Estimates, from a fitted model

For each compound: ML-estimated heat of formation [eV/atom]; ML-estimated volume per atom [Å³]
UNi3O6 | -2.1 11.0
Th₃Os (Pm3̄n, cubic) | -0.31 28
O3U2 | -3.4 14.8
YU₂Cl₅O₅ | -2.8 21
Li₄U₂GeO₁₀ | -2.8 11.8
PuSb₃ | -0.58 26
UZnO₄ | -2.8 12.9
Pu₀.₉₉Pr₀.₀₁O₂ | -3.7 13.1
SrPuO₃ | -3.4 15.5
Th₅In₃ | -0.38 30
NaUS₃ | -1.6 24
U₃NbIr₂ | -0.46 20
NpAg₈GeAsSe₇ | -0.37 23
Li₂Mg₃₃U₃ | -0.01 24
MnPo | -0.30 28
Na4U2Fe2O11 | -2.5 12.9
PuTe₂ | -1.2 29
Rb2PuCl4 | -2.3 33
AcI₃ | -1.9 41
MgU3H4N8 | -0.9 12.0
PuAl₄SiO₆ | -2.9 12.7
PuTi₂O₆ | -3.4 12.0
AmCl₂ | -2.4 27
ThS0.1O1.9 | -4.1 15.1